Estimates, from a fitted model

# ML-estimated thermal conductivity κ [W/mK]; ML-estimated formation enthalpy [eV/at.]; ML-estimated melting temperature T_m [K]; ML-estimated bulk modulus [gigapascals]; ML-estimated shear modulus μ [gigapascals]
Nd1 O1 S2 Sb1 1.76, -1.83, 1329, 62, 30.3
NdO3Y [Pnma] 2.41, -3.84, 2458, 148, 72
Zn0.88Mg0.12Se 4.88, -0.93, 1608, 62, 26.3
Al3 Pd2 Te1 20.5, -0.66, 1315, 101, 40.9
Ag9 K1 Te5 [R-3c, No. 167] 0.220, -0.23, 1082, 43.8, 11.9
Bi2 Cd2 Sr1 1.27, -0.42, 878, 38.8, 15.5
Ge1 O4 Ru1 12.3, -1.51, 1458, 239, 108
YSbSe2O 1.65, -1.73, 1313, 60, 27.2
O1 Pr1 S2 Sb1 1.71, -1.83, 1332, 60, 29.5
SrBiSnS3F 0.73, -1.47, 1067, 39.0, 22.2
Zr0.6Ti0.4O2 3.83, -3.55, 2269, 163, 89
Ge0.95Pb0.05 7.6, 0.02, 894, 71, 43.0
Sc0.98Yb0.02BO3 20.5, -3.37, 1926, 168, 81
GaAs0.83P0.17 [F-43m, No. 216] 12.2, -0.44, 1405, 77, 47.9
K1 Lu1 Se2 2.95, -1.94, 1741, 42.0, 26.2
BeSnP0.61As1.39 8.1, -0.22, 1225, 71, 44.5
Cr0.225Al0.675Sb0.84Se 1.32, -0.56, 1163, 38.4, 20.6
MnCr0.05Fe1.95O4 7.0, -1.84, 1767, 158, 55
Ho1 P1 Se4 1.80, -0.97, 1196, 35.3, 16.5
La1 Nd1 S3 1.42, -2.41, 1938, 76, 34.8
Ba1 In2 Se6 Si1 [R3, No. 146] 0.55, -1.03, 1252, 34.8, 17.1
Li0.015Ag0.285InCu0.68Te2 1.59, -0.32, 1000, 40.0, 17.6
As1 N1 Sr3 1.92, -1.07, 1689, 55, 39.7
Hf0.95Sn0.05S2 6.1, -1.73, 1737, 38.5, 27.0
Bi5 Se13 Sm3 Tl2 0.54, -0.88, 1217, 44.0, 21.9
Gd5 O12 Sm3 2.50, -3.78, 2429, 136, 63
Ho5 S7 2.31, -2.35, 2002, 87, 38.8
BaFe2GeS6 1.21, -0.99, 1317, 44.0, 22.1
Sr2.91Cu0.09Ga3Ge2TaO14 1.44, -2.66, 1709, 105, 44.4
Hf1 Li1 Mo4 O16 Y1 2.04, -2.49, 1347, 66, 29.5
Ba1 Ge1 Te3 0.58, -0.89, 1054, 23.9, 10.7
Y4Sb5S13 1.15, -1.21, 1163, 41.4, 21.3